Surrogate-model predictions

Calculations on a cubic HfRu(111)/hexagonal tantalum disilicide (0001) junction with ML-r2SCAN+rVV10 yield a work per unit area to separate the interface into two free surfaces of 5.1 J m⁻².

With ML-r2SCAN+rVV10, we obtain for a hexagonal yttrium disilicide (11-20)/hexagonal Nb<sub>3</sub>S<sub>4</sub>(11-20) junction a work per unit area to separate the interface into two free surfaces of 1 J m⁻².

With ML-r2SCAN+rVV10, we obtain for a cubic Pd<sub>3</sub>Sn(100)/face-centered cubic platinum(100) junction a work per unit area to separate the interface into two free surfaces of 4.5 J m⁻².

With ML-r2SCAN+rVV10, we obtain for Ag(111) on GaN(10−10) (wurtzite structure) (remark: this method failed its lab check) a reversible work per unit area to separate the interface into two free surfaces of 1.4 J m⁻².

Calculations on a hexagonal lead iodide (0001) [4H polytype]/orthorhombic Rb<sub>2</sub>Se<sub>3</sub>(110) junction with ML-r2SCAN+rVV10 yield a work per unit area to separate the interface into two free surfaces of 0.2 J m⁻².

Calculations on a hexagonal zirconium(0001)/orthorhombic bismuth indate (100) junction with ML-r2SCAN+rVV10 (remark: this method failed a lab check: work of separation) yield a work per unit area to separate the interface into two free surfaces of 4.4 J m⁻².

With ML-r2SCAN+rVV10, we obtain for an anti-ThCr2Si2-type Gd<sub>2</sub>BiO<sub>2</sub>(001)/trigonal AgScSe<sub>2</sub>(10-14) junction (remark: this method failed a lab check: work of separation) a work per unit area to separate the interface into two free surfaces of 2.1 J m⁻².

With ML-r2SCAN+rVV10, we obtain for a trigonal GST(0001)/hexagonal cadmium sulfide (0001)B junction a work per unit area to separate the interface into two free surfaces of 0.4 J m⁻².

Calculations on an orthorhombic palladium monogermanide (011)/tetragonal bismuth oxyfluoride (001) junction with ML-r2SCAN+rVV10 (remark: this method failed a lab check: work of separation) yield a work per unit area to separate the interface into two free surfaces of 0.4 J m⁻².

With ML-r2SCAN+rVV10, we obtain for a trigonal hafnium ditelluride (0001)/trigonal nickel ditelluride (0001) junction a work per unit area to separate the interface into two free surfaces of 0.4 J m⁻².

Calculations on a cubic MgPd(100)/tetragonal HfSiS(001) junction with ML-r2SCAN+rVV10 yield a work per unit area to separate the interface into two free surfaces of 1.4 J m⁻².

With ML-r2SCAN+rVV10, we obtain for an A15 trichromium silicide (100)/cubic Laves phase YPt<sub>2</sub>(110) junction a work per unit area to separate the interface into two free surfaces of 3.7 J m⁻².

Calculations on Cmcm SrSn(111) on P63/mmc Ti2GaC(0001) with ML-r2SCAN+rVV10 yield a work per unit area to separate the interface into two free surfaces of 2.4 J m⁻².

With ML-r2SCAN+rVV10, we obtain for a CsCl-type HoRh(111)/rhombohedral aluminum fluoride (0001) junction (remark: this method failed a lab check: work of separation) a work per unit area to separate the interface into two free surfaces of 1.7 J m⁻².

Calculations on a hexagonal Zr<sub>5</sub>Al<sub>3</sub>C(10-11)/rhombohedral NaInS<sub>2</sub>(10-14) junction with ML-r2SCAN+rVV10 (remark: this method failed a lab check: work of separation) yield a work per unit area to separate the interface into two free surfaces of 2 J m⁻².

With ML-r2SCAN+rVV10, we obtain for an antifluorite diiridium phosphide (110)/cubic zinc aluminate (110) junction (remark: this method failed a lab check: work of separation) a work per unit area to separate the interface into two free surfaces of 1.4 J m⁻².